Surrogate-model predictions for known or invented materials (not simulated directly).

cubic NiAl(110) on tetragonal Ba₂ZnN₂(110) was studied in ML-r2SCAN+rVV10 with HSE06 band edges (remark: this method failed a lab check), where its electron barrier equals 0.0 eV. Pm-3m ErMg(100) on Pnma YCuS2(100) was studied in ML-r2SCAN+rVV10 with HSE06 band edges (remark: this method failed a lab check; 4f levels left out), where its electron barrier equals 0.5 eV. tetragonal NbAs(001) on orthorhombic antiperovskite Sr₃SiO(010) was studied in ML-r2SCAN+rVV10 with HSE06 band edges (remark: this method failed a lab check), where its electron barrier equals 0.7 eV. Within ML-r2SCAN+rVV10 with HSE06 band edges, Pnma MoGe2(001) on I-42d AgGaSe2(110) (remark: this method failed a lab check) is found to have an electron barrier of 0.2 eV. hexagonal V₂AlC(0001) on tetragonal MgSiAs₂(001) was studied in ML-r2SCAN+rVV10 with HSE06 band edges (remark: this method failed a lab check), where its electron barrier equals 1.0 eV. Within ML-r2SCAN+rVV10 with HSE06 band edges, P63/mmc Ru(10-11) on F-43m AlAs(100) (remark: this method failed a lab check) is found to have an electron barrier of 1.2 eV. Within ML-r2SCAN+rVV10 with HSE06 band edges, fcc Pd(110) on orthorhombic BiInO₃(110) (remark: this method failed a lab check) is found to have an electron barrier of 2.1 eV. hexagonal Pt₂Si₃(0001) on cubic SrO(100) was studied in ML-r2SCAN+rVV10 with HSE06 band edges (remark: this method failed a lab check), where its electron barrier equals 1.0 eV. R32 Ni3Se2(10-11) on R-3 ZnTiO3(0001) was studied in ML-r2SCAN+rVV10 with HSE06 band edges (remark: this method failed a lab check), where its electron barrier equals 2.1 eV. Within ML-r2SCAN+rVV10 with HSE06 band edges, bcc Nb(100) on cubic PbSe(110), fit 2 (remark: this method failed a lab check) is found to have an electron barrier of -0.1 eV. Within ML-r2SCAN+rVV10 with HSE06 band edges, orthorhombic Cu₂GeTe₃(121) on monoclinic ZrS₃(001) (remark: this method failed a lab check) is found to have an electron barrier of 0.3 eV. P-6m2 TaN(11-20) on R-3m Ba3V2O8(0001), fit 2 was studied in ML-r2SCAN+rVV10 with HSE06 band edges (remark: this method failed a lab check), where its electron barrier equals 0.3 eV. Within ML-r2SCAN+rVV10 with HSE06 band edges, P4/mmm TiAl(001) on F-43m BN(110) (remark: this method failed a lab check) is found to have an electron barrier of 3.1 eV. Within ML-r2SCAN+rVV10 with HSE06 band edges, rhombohedral Pt₂Te₃(0001) on orthorhombic Sc₂Te₃(001) (remark: this method failed a lab check) is found to have an electron barrier of 0.4 eV. fcc Pt(110) on monoclinic CaGa₄O₇(20-1) was studied in ML-r2SCAN+rVV10 with HSE06 band edges (remark: this method failed a lab check), where its electron barrier equals 1.8 eV. cubic RuAl(100) on orthorhombic SrCaSi(100) was studied in ML-r2SCAN+rVV10 with HSE06 band edges (remark: this method failed a lab check), where its electron barrier equals 0.2 eV.